Estimated by a model fitted to DFT

* zinc-blende SiGe, Be on Ge's site next to Zr on Si's site, an ordered alloy: ML-predicted HSE06 (remark: shallow levels aren't counted) energy of the -1/-2 transition below the conduction band bottom 0.78 eV
* C-type Y2O3, Te_O substitutional defect in the first coordination shell of Ta on the Y sublattice: ML-estimated HSE06 binding energy for all-neutral constituents 1.22 eV